A fitted model's guesses for possibly hypothetical materials (not first-principles results).

ML-r2SCAN meta-GGA run on Zr₅Al₅In₂Au₃ [P6₃/mmc, no. 194] finished: plasma frequency = 2.19 eV
ML-r2SCAN meta-GGA run on Sc₄Zn₈Cu₂IrRu [P4/mbm, no. 127] finished: plasma frequency = 3.28 eV
ML-r2SCAN meta-GGA run on Ca₂CuGe₄Bi₂Ir [Cm, no. 8] finished: plasma frequency = 3.85 eV
ML-r2SCAN meta-GGA run on Y6PdPt2 [Immm] finished: plasma frequency = 1.67 eV
ML-r2SCAN meta-GGA run on Ba₅Sr₇Ca₂Y₂Ni₈ [P4̄2₁m, no. 113] finished: plasma frequency = 1.69 eV
ML-r2SCAN meta-GGA run on Ba3Cu4Ag4Se [C2/m] finished: plasma frequency = 3.03 eV
ML-r2SCAN meta-GGA run on Ba2LaMg4In2Cu3 [C2/m] finished: plasma frequency = 2.97 eV
ML-r2SCAN meta-GGA run on Pr₆Hf₉Tl₂Rh₁₅ [Amm2, no. 38] finished: plasma frequency = 2.73 eV
ML-r2SCAN meta-GGA run on ScMn₂Pt₃ [C2/m, no. 12] finished: plasma frequency = 2.80 eV
ML-r2SCAN meta-GGA run on Rh₅Mg₆Al [Immm, no. 71] finished: plasma frequency = 4.30 eV
ML-r2SCAN meta-GGA run on HfZr5C6 [C2/m] finished: plasma frequency = 3.26 eV
ML-r2SCAN meta-GGA run on HfCr₆Ga₂PdRh₂ [C2/m, no. 12] finished: plasma frequency = 1.85 eV
ML-r2SCAN meta-GGA run on Ti₂Au₃Zn [P3̄m1, no. 164] finished: plasma frequency = 2.79 eV
ML-r2SCAN meta-GGA run on BaCa₂Cd [P4₂/n, no. 86] finished: plasma frequency = 1.90 eV
ML-r2SCAN meta-GGA run on Cu₄Ge₉Pd₃Rh₂ [C222₁, no. 20] finished: plasma frequency = 3.26 eV
ML-r2SCAN meta-GGA run on Nb₂CuAg [P2₁/m, no. 11] finished: plasma frequency = 4.75 eV
ML-r2SCAN meta-GGA run on PdCu₂Se₂Zn₂ [C2/m, no. 12] finished: plasma frequency = 2.92 eV
ML-r2SCAN meta-GGA run on Sc₂CdB₃ [P3̄m1, no. 164] finished: plasma frequency = 3.94 eV
ML-r2SCAN meta-GGA run on Ca₄Au₅Al₃ [P1̄, no. 2] finished: plasma frequency = 3.33 eV
ML-r2SCAN+rVV10 run on Ti₂NbBiS₇ [P4₂/mmc, no. 131] finished: plasma frequency = 2.05 eV
ML-r2SCAN meta-GGA run on CaAu₂Bi [P6₃/mmc, no. 194] finished: plasma frequency = 4.47 eV
ML-r2SCAN meta-GGA run on Y2AlGa8 [P4/mmm] finished: plasma frequency = 5.89 eV
ML-r2SCAN meta-GGA run on Mg₃Ir₂P₂ [C2/m, no. 12] finished: plasma frequency = 3.77 eV
ML-r2SCAN meta-GGA run on Zr₄TeC₂ [Cmcm, no. 63] finished: plasma frequency = 2.66 eV
ML-r2SCAN meta-GGA run on TbTi₂Al₄ [P2/m, no. 10] finished: plasma frequency = 2.61 eV
ML-r2SCAN meta-GGA run on LaMg2CuAu4 [Pmmn] finished: plasma frequency = 4.53 eV
ML-r2SCAN+U run on Mn₆O₁₁F [C2, no. 5] finished: plasma frequency = 1.64 eV
ML-r2SCAN meta-GGA run on HfNi2Ge3 [Fmm2] finished: plasma frequency = 3.77 eV
ML-r2SCAN meta-GGA run on La₅Ag₉ [R3̄m, no. 166] finished: plasma frequency = 2.79 eV
ML-r2SCAN meta-GGA run on Y₂RhSi₃ [P6₃/mmc, no. 194] finished: plasma frequency = 2.73 eV
ML-r2SCAN meta-GGA run on IrFe [P4/mmm, no. 123] finished: plasma frequency = 4.19 eV
ML-r2SCAN meta-GGA run on SrMg₂Zn₉ [R3̄m, no. 166] finished: plasma frequency = 5.01 eV